Estimates, from a fitted model

# ML-estimated longitudinal sound velocity [km/s]; ML-estimated room-temperature thermal conductivity [W m⁻¹ K⁻¹]; ML-estimated Debye temperature [kelvin]
Pt<sub>2</sub>CuS<sub>3</sub> is 4.4 6.4 255
Ta<sub>2</sub>Ti<sub>3</sub> is 4.2 12.2 198
Cr<sub>1.9</sub>F<sub>0.1</sub>AlC is 7.3 12.0 641
NiMoZr is 5.4 13.0 336
Y<sub>0.96</sub>Gd<sub>0.04</sub> is 4.1 10.6 234
PrV6Pb6 is 4.1 2.19 273
BiCoSeO is 3.7 3.29 207
ZrVFe (P63/mmc) is 5.3 10.7 332